Machine-learning estimates (not calculations).

ML-r²SCAN predicts that amorphous NiMoSi alloy (atomic ratio Ni:Mo:Si = 67:6:27) (remark: a learned potential made the glass; the modulus is about 15% above a fully relaxed glass's) has a Young's modulus of 139 GPa.

ML-r²SCAN+rVV10 predicts that a-In20.1P11.7Al3.5O64.7 (remark: a learned potential made the glass) has a Young's modulus of 85 GPa.

ML-r²SCAN predicts that amorphous FeCoB alloy (atomic ratio Fe:Co:B = 74:13:13) (remark: a learned potential made the glass; the modulus is about 15% above a fully relaxed glass's) has a Young's modulus of 162 GPa.

ML-r²SCAN+rVV10 gives a-Hf18.1Si9.7Zr4.4La1.3O66.4 (remark: a learned potential made the glass) a Young's modulus of 114 GPa.

ML-r²SCAN+rVV10 gives amorphous Bi83Zr12Cr5 oxide (remark: a learned potential made the glass) a Young's modulus of 47.4 GPa.

ML-r²SCAN+rVV10 predicts that a-SiC:H (50 at.% Si, 14 at.% C and 36 at.% H, mass density 2.113 g cm⁻³) (remark: a learned potential made the glass) has a Young's modulus of 87 GPa.

ML-r²SCAN+rVV10 predicts that a-Si19.2Y11.4Al8.6O45.6N15.2 (remark: a learned potential made the glass) has a Young's modulus of 121 GPa.

ML-r²SCAN+rVV10 predicts that a-InAsSe (atomic ratio In:As:Se = 5:28:67) (remark: a learned potential made the glass) has a Young's modulus of 15.8 GPa.

ML-r²SCAN+rVV10 predicts that amorphous Si54La40Mg6 oxide (remark: a learned potential made the glass) has a Young's modulus of 77 GPa.

ML-r²SCAN+rVV10 predicts that amorphous Ge37Se55S8 (remark: a learned potential made the glass) has a Young's modulus of 19.3 GPa.

ML-r²SCAN predicts that amorphous Ta74W17C9 (remark: a learned potential made the glass; the modulus is about 15% above a fully relaxed glass's) has a Young's modulus of 173 GPa.

ML-r²SCAN+rVV10 predicts that a-Si30.1B4.5O62.1N3.3 (remark: a learned potential made the glass) has a Young's modulus of 66 GPa.